A machine-learned model estimated all of the following values to approximate the stated functional; they are not calculations or measurements. Some random noise has been added.

In the surrogate DFT-r2SCAN description of an interstitial S atom sitting between the PdSi film and the Si(110) surface (remark: an idealized interface), the segregation energy per atom (most stable interface position minus a position inside the semiconductor) is -2.9 eV.
This section concerns Y on Si's site next to interstitial Ti in HfSiO4 (I41/amd), whose binding energy of the complex for neutral defects (energy released on pairing) in surrogate DFT-HSE06 is 7.3 eV.
For reference, the surrogate DFT-r2SCAN segregation energy per atom (most stable interface position minus a position inside the semiconductor) for one B atom in place of a host Si atom at the interface between WC (WC type) and Si(111) (remark: an idealized interface) is -0.6 eV.
With exchange and correlation described by surrogate DFT-HSE06, the interstitial binding energy (relative to the existing neutral cluster and a distant neutral interstitial, positive if bound) for the complex formed when interstitial C joins a monovacancy with four P substituted in its first shell in elemental silicon is 0.55 eV.
Turning to a complex of one vacancy and one Bi and three P on adjoining lattice sites in Si-I, the surrogate DFT-HSE06 full dissociation energy (cost of separating the cluster into a vacancy and individual dopants, all neutral) amounts to about 7.1 eV.
Surrogate DFT-r2SCAN predicts the work of separation after relaxation for Mo(110) on AlPO₄(101̄2) with Mn at 0.44 monolayer coverage where the two meet (remark: not checked against measurements) to be 1.2 J m⁻².
If you need the relaxed adhesion energy (work per area to split the interface, minimized over which surface keeps the impurity) for Al(111) deposited over H impurities at 6.9e14 cm⁻² on B-ended TaB₂(0001) (remark: not checked against measurements), surrogate DFT-r2SCAN gives about 0.9 J m⁻².
The pair binding energy (isolated defects minus complex) for neutral defects obtained with surrogate DFT-HSE06 for the C-Mo pair (C(O)–Moᵢ) in anatase TiO₂ (I4₁/amd) is 4.4 eV.
Modelling a single Fe interstitial placed at the a-Y₀.₆B₀.₄O₁.₅-on-Si(100) interface (remark: an idealized interface; a learned potential made the glass) with surrogate DFT-r2SCAN, one finds that the energy of segregation (dopant at the optimal interface site minus dopant in the semiconductor) is 0.40 eV.
The surrogate DFT-HSE06 functional places the pair binding energy (energy released on pairing) for neutral defects for a gold–bromine defect pair (Auᵢ–Br_O) in cuprite Cu₂O at 2.0 eV.
Q: What is the surrogate DFT-HSE06 complex binding energy (positive if bound) for neutral defects for an interstitial Ru atom paired with Bi at a substitutional site in diamond cubic elemental silicon (Fd3̄m)? A: about -0.1 eV.
The table lists the surrogate DFT-r2SCAN interfacial dopant segregation energy for an interstitial O atom at the interface of Ge(100) with an overlayer of Au (remark: an idealized interface) as 0.0 eV.
The surrogate DFT-HSE06 prediction for the complex binding energy (isolated defects minus complex) for neutral defects of the complex formed by a substitutional F dopant and an interstitial Co atom in germanium is 2.0 eV.
If surrogate DFT-HSE06 is used for Hf on Si's site next to Pt on Si's site in diamond cubic Si (Fd-3m), the resulting binding energy (positive if they attract) (between neutral defects) is 1.4 eV.
For a defect pair of a titanium dopant on a silicon site and an interstitial hydrogen atom in HfSiO₄ (I4₁/amd, no. 141), the binding energy Eb for neutral defects (positive = bound) expected from surrogate DFT-HSE06 is 1.07 eV.
With the surrogate DFT-r2SCAN functional, the bulk-to-interface segregation energy for TaSi₂ on Ge(111) with Be substituting for Ge at the interface (remark: an idealized interface) works out to -0.65 eV.
